crystal  symmetry  case  theory  remark  result
magnesium cadmium telluride (MgCd3Te4)  P-43m, no. 215  Ni substituting for Mg  ML-r2SCAN+rVV10 with HSE06 band edges  further charges may be stable  ε(0/+) − Ev 0.1 eV
intermetallic CaZr3Bi4  Fmmm, no. 69  -  ML-DFT (r2SCAN)  -  bulk modulus B 68 GPa
BaSm2PtO5  P4/mbm  Ti on Sm's site  ML-r2SCAN with HSE06 band edges  further charges may be stable; 4f levels left out  ε(0/+) − Ev 2.4 eV
Al0.625Ga0.375As0.125Sb0.875/Ga0.5Al0.5Sb heterostructure, (001) orientation, at the in-plane lattice constant of GaSb  -  -  ML-HSE06 + spin-orbit coupling  this method failed a lab check  Ec(second layer) - Ec(first layer) 0.0 eV
a-ZrO2 with an AgCa overlayer, interfacial oxygen 7 nm⁻²  -  -  ML-DFT (r2SCAN)  a learned potential made the glass; this method failed a lab check  effective workfunction Φ_eff 3.7 eV
non-crystalline Al0.49Mg0.45Ta0.06Ox  -  -  an ML model of a learned potential  -  volumetric mass density 3.4 g/cc
Ta (tantalum metal)  Im-3m, no. 229  Ti at infinite dilution  ML-DFT (r2SCAN)  -  solution enthalpy referenced to the pure solute element 0.3 eV
amorphous Si36C30B26H8 at 2.275 g/cm³  -  -  ML-r2SCAN+rVV10  a learned potential made the glass  Young's modulus E 171 GPa
CeNiB3O7  Cmme  -  ML-r2SCAN+U  -  me* 14 mₑ
Y3AsSe3  I4132  (110) surface, from the bulk band edges  ML-r2SCAN+rVV10  -  VBM depth below vacuum 5.1 eV
In4Se3  Pnnm  (101) surface  ML-r2SCAN+rVV10  -  VBM depth below vacuum 4.9 eV
titanium rhodium iridium arsenide (Ti2RhIrAs2)  Pm, no. 6  N substituting for As  ML-hybrid DFT (HSE06)  further charges may be stable  ε(-/0) − Ev 0.7 eV